Rough figures, taken from calculations and perturbed at random

Within approximate HSE06, the Sc_Hf-Ta_Hf complex in monoclinic HfO2 (space group P21/c) is found to have a thermodynamic +1/0 level above the valence band of 0.28 eV. O substituting for C in C (space group Fd-3m) was studied in approximate HSE06, where its energy of the -1/-2 transition above the valence band top equals 5.16 eV. N occupying one C site paired with a vacancy on the C sublattice at nearest-neighbour distance in beta-SiC was studied in approximate HSE06, where its E(+1/0) − E_VBM equals 1.74 eV. The La_Hf-V_O pair in HfZrO4 (space group Pc) (an ordered alloy) was studied in approximate HSE06, where its thermodynamic charge transition level (+1/0) from the valence band equals 4.41 eV.